ML-r²SCAN+rVV10 predicts that R-3m Sb(0001) on Im-3m W(100) has a contact potential difference of -0.1 eV.
ML-r²SCAN+rVV10 predicts that Pm-3m FeRh(110) on P63/mmc Pt2Si3(10-10) has a contact potential difference of 0.0 eV.
ML-r²SCAN+rVV10 gives P63/mmc MnAs(10-11) on I41md TaP(103) a contact potential difference of -1.3 eV.
ML-r²SCAN+rVV10 predicts that TiRe(110) [Pm-3m] grown on Nb5Ge3(110) [I4/mcm], lattice match 2 has a contact potential difference of 0.8 eV.
ML-r²SCAN+rVV10 gives Pm-3m NiAl(111) on P-3m1 PtSe2(0001) a contact potential difference of -0.6 eV.
ML-r²SCAN+rVV10 predicts that I4/mmm La2BiO2(103) on P-6m2 MoP(10-10) has a contact potential difference of -1.9 eV.
ML-r²SCAN+rVV10 predicts that YbPd(111) [Pm-3m] grown on Pd(111) [Fm-3m] has a contact potential difference of -1.7 eV.
ML-r²SCAN+rVV10 predicts that TiAlN2(001) [P4/mmm] [rock salt (100)] grown on MoSi2(001) [I4/mmm] has a contact potential difference of -3.0 eV.
ML-r²SCAN+rVV10 gives TaIrTe4(001) [Pmn21] grown on PtTe2(0001) [P-3m1] a contact potential difference of 0.1 eV.
ML-r²SCAN+rVV10 predicts that YSi(001) [Cmcm] grown on Cu(110) [Fm-3m], lattice match 2 has a contact potential difference of -1.3 eV.
ML-r²SCAN+rVV10 predicts that NbAs(001) [I41md] grown on Ni3Si(100) [Pm-3m] has a contact potential difference of -1.0 eV.
ML-r²SCAN+rVV10 predicts that TiO(20-1) [C2/m] grown on ZrGe(010) [Pnma] has a contact potential difference of -1.1 eV.
ML-r²SCAN+rVV10 predicts that LuS(100) [Fm-3m] grown on Cu(111) [Fm-3m] has a contact potential difference of -2.5 eV.
ML-r²SCAN+rVV10 predicts that Ti(10-10) [P63/mmc] grown on Hf3Si2(110) [P4/mbm] has a contact potential difference of -0.4 eV.
ML-r²SCAN+rVV10 gives Ni2B(211) [I4/mcm] grown on Zr(0001) [P63/mmc] a contact potential difference of 0.9 eV.
ML-r²SCAN+rVV10 predicts that NbB2(0001) [P6/mmm] grown on CoSi(111) [P213] has a contact potential difference of -0.3 eV.
ML-r²SCAN+rVV10 gives Ta3B2(110) [P4/mbm] grown on Sb(0001) [R-3m] a contact potential difference of 0.6 eV.
ML-r²SCAN+rVV10 predicts that CrO2(100) [P42/mnm] grown on SmRh(111) [Pm-3m] has a contact potential difference of 2.9 eV.
ML-r²SCAN+rVV10 gives Pa-3 CuS2(110) on P63/mmc TiSe(10-10) a contact potential difference of 1.5 eV.
ML-r²SCAN+rVV10 predicts that YAg(111) [Pm-3m] grown on MoY(110) [Pm-3m] has a contact potential difference of -0.5 eV.
ML-r²SCAN+rVV10 gives NiSb2(010) [Pnnm] grown on W(110) [Im-3m] a contact potential difference of -0.2 eV.
ML-r²SCAN+rVV10 gives ScS(100) [Fm-3m] grown on Cu(111) [Fm-3m] a contact potential difference of -2.2 eV.
ML-r²SCAN+rVV10 predicts that Fm-3m ScS(100) on I-4 Zr3Te(101) has a contact potential difference of -0.6 eV.
ML-r²SCAN+rVV10 predicts that Ta3B2(110) [P4/mbm] grown on ScPd3(111) [Pm-3m] has a contact potential difference of 0.4 eV.